According to ML-r²SCAN+rVV10 with HSE06 band edges, P-3m1 Ag2F(01-11) on P42/mnm MnO2(100) (remark: this method failed a lab check) has an electron Schottky barrier of 0.3 eV. According to ML-r²SCAN on a learned potential's paths, oxygen vacancy migration in Rb₂SrPu₃O₁₂ [P1̄] (ion charge: -2, path: the easiest) has a migration barrier of 0.7 eV. At the ML-r²SCAN level, V2Ga5 on BAs(110) shows an interfacial energy of 1.4 J/m². According to an ML model of a dielectric-dependent hybrid with spin–orbit coupling, the interface of BaTiO₃ with PbZr₀.₇₅Hf₀.₂₅O₃ on NdScO₃(001) (remark: this method failed a lab check) has a conduction band offset of the second layer with respect to the first layer of 0.5 eV. According to an ML model of a dielectric-dependent hybrid with spin–orbit coupling, La0.5Y0.5ScO3/La0.5Bi0.5Al0.25Sc0.75O3 on AgNbO3(001) (remark: this method failed a lab check) has a valence band offset of the first layer with respect to the second layer of -0.8 eV. At the ML model of a dielectric-dependent hybrid with spin–orbit coupling level, the interface of KNbO₃ with SrZrO₃ on SrTiO₃(001) (remark: this method failed a lab check) shows a valence band offset of the first layer with respect to the second layer of 0.3 eV. According to ML-r²SCAN with HSE06 band edges, the N(As) defect in Ga₅As₃S₃ [Pmm2] (remark: further charges may be stable) has an E(-1/0) - E_VBM of 1.7 eV. According to ML-r²SCAN+rVV10 with HSE06 band edges, ML GeS contacted by Nb(110) (remark: this method failed a lab check) has an electron Schottky barrier of 1.1 eV. According to ML-r²SCAN, non-crystalline B₅₇C₈Co₂₆Fe₉ (remark: a learned potential made the glass) has a formation energy per atom of 0.1 eV per atom. According to ML-r²SCAN, a dilute B impurity in gold has an enthalpy of solution from the pure element of 1.9 eV. At the ML-r²SCAN level, Ba₂CaSr₂ZnO₆ [P4/mmm] shows a predicted bandgap of 2.3 eV. At the ML-r²SCAN level, Mg₂Al₂Se₅ [P3̄m1] shows an E_form of -1.2 eV per atom.